# Machine-learning estimates

an ML model of a dielectric-dependent hybrid + SOC predicts that Ca0.5Pb0.5SnO3/KTaO3 on BiSc0.75In0.25O3(001) (remark: this method failed a lab check) has a valence band step from KTaO₃ to Ca₀.₅Pb₀.₅SnO₃ of 0.7 eV.
an ML model of a dielectric-dependent hybrid + SOC predicts that Ba₀.₅Sr₀.₅ZrO₃/Ba₀.₅Sr₀.₅Hf₀.₂₅Ti₀.₇₅O₃ on a (001) K₀.₅Ag₀.₅NbO₃ substrate (remark: this method failed a lab check) has a valence band step from Ba₀.₅Sr₀.₅Hf₀.₂₅Ti₀.₇₅O₃ to Ba₀.₅Sr₀.₅ZrO₃ of -0.5 eV.
an ML model of a dielectric-dependent hybrid + SOC gives β-Ga₂O₃/β-Al₁.₅In₀.₅O₃ on a (−201) β-AlGaO₃ substrate (remark: this method failed a lab check) a valence band step from β-Al₁.₅In₀.₅O₃ to β-Ga₂O₃ of 0.0 eV.
an ML model of a dielectric-dependent hybrid + SOC predicts that β-In₀.₂₅Ga₁.₇₅O₃/β-In₀.₅Ga₁.₅O₃ on a (010) β-Al₀.₂₅In₀.₂₅Ga₁.₅O₃ substrate (remark: this method failed a lab check) has a valence band step from β-In₀.₅Ga₁.₅O₃ to β-In₀.₂₅Ga₁.₇₅O₃ of -0.1 eV.
an ML model of a dielectric-dependent hybrid + SOC predicts that KTa₀.₅Nb₀.₅O₃/AgSbO₃ on a (001) Ba₀.₅Pb₀.₅Zr₀.₅Ti₀.₅O₃ substrate (remark: this method failed a lab check) has a valence band step from AgSbO₃ to KTa₀.₅Nb₀.₅O₃ of -0.5 eV.
an ML model of a dielectric-dependent hybrid + SOC gives β-Al₀.₇₅Ga₁.₂₅O₃/β-Al₀.₅In₀.₂₅Ga₁.₂₅O₃ on a (010) β-Al₀.₂₅In₀.₅Ga₁.₂₅O₃ substrate (remark: this method failed a lab check) a valence band step from β-Al₀.₅In₀.₂₅Ga₁.₂₅O₃ to β-Al₀.₇₅Ga₁.₂₅O₃ of 0.0 eV.
an ML model of a dielectric-dependent hybrid + SOC predicts that KTa₀.₅Nb₀.₅O₃/KTa₀.₇₅Sb₀.₂₅O₃ on a (001) LSAT substrate (remark: this method failed a lab check) has a valence band step from KTa₀.₇₅Sb₀.₂₅O₃ to KTa₀.₅Nb₀.₅O₃ of 0.3 eV.
an ML model of a dielectric-dependent hybrid + SOC gives SrZr₀.₇₅Sn₀.₂₅O₃/LaScO₃ on a (001) BiScO₃ substrate (remark: this method failed a lab check) a valence band step from LaScO₃ to SrZr₀.₇₅Sn₀.₂₅O₃ of -0.6 eV.
an ML model of a dielectric-dependent hybrid + SOC gives β-In₀.₂₅Ga₁.₇₅O₃/β-AlIn₀.₂₅Ga₀.₇₅O₃ on a (010) β-Ga₂O₃ substrate (remark: this method failed a lab check) a valence band step from β-AlIn₀.₂₅Ga₀.₇₅O₃ to β-In₀.₂₅Ga₁.₇₅O₃ of 0.0 eV.
an ML model of a dielectric-dependent hybrid + SOC gives BaHf₀.₂₅Sn₀.₇₅O₃/Sr₀.₅Pb₀.₅ZrO₃ on a (001) YGa₀.₂₅Lu₀.₇₅O₃ substrate (remark: this method failed a lab check) a valence band step from Sr₀.₅Pb₀.₅ZrO₃ to BaHf₀.₂₅Sn₀.₇₅O₃ of -1.6 eV.
an ML model of a dielectric-dependent hybrid + SOC predicts that PbHfO₃/Ba₀.₅Ca₀.₅ZrO₃ on a (001) Ba₀.₅Pb₀.₅SnO₃ substrate (remark: this method failed a lab check) has a valence band step from Ba₀.₅Ca₀.₅ZrO₃ to PbHfO₃ of 1.2 eV.
an ML model of a dielectric-dependent hybrid + SOC gives β-AlGaO₃/β-Lu₀.₂₅Ga₁.₇₅O₃ on a (001) β-Ga₂O₃ substrate (remark: this method failed a lab check) a valence band step from β-Lu₀.₂₅Ga₁.₇₅O₃ to β-AlGaO₃ of -0.1 eV.
an ML model of a dielectric-dependent hybrid + SOC gives PbHfO₃/LaAl₀.₂₅Y₀.₇₅O₃ on a (001) BaSnO₃ substrate (remark: this method failed a lab check) a valence band step from LaAl₀.₂₅Y₀.₇₅O₃ to PbHfO₃ of 0.7 eV.
an ML model of a dielectric-dependent hybrid + SOC gives KTa₀.₅Nb₀.₅O₃/LaGaO₃ on a (001) BaTiO₃ substrate (remark: this method failed a lab check) a valence band step from LaGaO₃ to KTa₀.₅Nb₀.₅O₃ of 0.0 eV.
an ML model of a dielectric-dependent hybrid + SOC predicts that NaTaO₃/La₀.₅Y₀.₅ScO₃ on a (001) La₀.₅Y₀.₅ScO₃ substrate (remark: this method failed a lab check) has a valence band step from La₀.₅Y₀.₅ScO₃ to NaTaO₃ of 0.0 eV.
an ML model of a dielectric-dependent hybrid + SOC predicts that LaAl₀.₅Sc₀.₅O₃/LaGaO₃ on a (001) Sr₀.₅Pb₀.₅HfO₃ substrate (remark: this method failed a lab check) has a valence band step from LaGaO₃ to LaAl₀.₅Sc₀.₅O₃ of -0.1 eV.